Rough figures, taken from calculations and perturbed at random

Crystal, Space group, Case, Functional, Result
3C-SiC, F-43m, B on C's site next to a vacancy of C, approximate HSE06, E_bind for (B(C)–V(C))[0] from B(C)[-] + V(C)[+] (isolated defects minus complex) 1.46 eV
aluminum nitride (AlN), -, pair made of beryllium at the aluminum position and magnesium at the aluminum position, approximate HSE06, E_bind for neutral pair from neutral constituents (isolated defects minus complex) 0.19 eV